Rough figures, taken from calculations and perturbed at random.

With the approximate r²SCAN+rVV10 with HSE06 band edges functional, the Schottky barrier Φ_n for the TaN(100)/single-layer SnO junction (remark: the sheet didn't stay whole; this method failed a lab check: a barrier's change between two contacts, against spectra) works out to 1.46 eV.
Applied to Au(111) on Sr-ended SrSnO3(010) (orthorhombic perovskite structure), approximate r²SCAN+rVV10 with HSE06 band edges gives the Schottky barrier Φ_n as about 1.9 eV.
The predicted Schottky barrier Φ_n for P6/mmm ScB2(11-20) on Pmc21 InGaN2(110) [wurtzite (10-10)] (remark: this method failed a lab check: a barrier's change between two metals on one substrate), using approximate r²SCAN+rVV10 with HSE06 band edges, is -0.2 eV.
For a system consisting of LaCuO2(01-12) contacted by Pt2Ge3(001) (remark: this method failed a lab check: a barrier's change between two metals on one substrate), the approximate r²SCAN+rVV10 with HSE06 band edges Schottky barrier Φ_n is 1.22 eV.
The value we adopt for the approximate r²SCAN+rVV10 with HSE06 band edges Schottky barrier Φ_n of the V(110)/single-layer MoS2 junction (remark: the sheet didn't stay whole; this method failed a lab check: a barrier's change between two contacts, against spectra) is about 0.6 eV.
In this work, the Schottky barrier Φ_n for PrSF(001) contacted by ScAl3(100) (remark: this method failed a lab check: a barrier's change between two metals on one substrate; 4f levels left out) at the approximate r²SCAN+rVV10 with HSE06 band edges level is 0.0 eV.
Checked the approximate r²SCAN with HSE06 band edges Schottky barrier Φ_n for a film of Zr2Rh on AlSb(001) (remark: this method failed its lab check) and got 1.03 eV.
The approximate r²SCAN+rVV10 with HSE06 band edges functional places the Schottky barrier Φ_n for the TaS2/single-layer GeS junction (remark: this method failed a lab check: a barrier's change between two contacts, against spectra) at 1.8 eV.
The approximate r²SCAN+rVV10 with HSE06 band edges value of the Schottky barrier Φ_n for Ag3AsSe3(11-20) contacted by LaZn(110) (remark: this method failed a lab check: a barrier's change between two metals on one substrate) is 0.79 eV.
The short answer is that the approximate r²SCAN+rVV10 with HSE06 band edges Schottky barrier Φ_n for Cu2CdGeTe4(110) contacted by LiPb(11-20) (remark: this method failed a lab check: a barrier's change between two metals on one substrate) is 0.08 eV.
The entry for a film of MoPt2Si3 on Ge(001) (remark: this method failed its lab check) records the approximate r²SCAN with HSE06 band edges Schottky barrier Φ_n as about 0.79 eV.
In the approximate r²SCAN with HSE06 band edges description of Zr3Ga2 on c-BN(110) (remark: this method failed its lab check), the Schottky barrier Φ_n is about 3.3 eV.
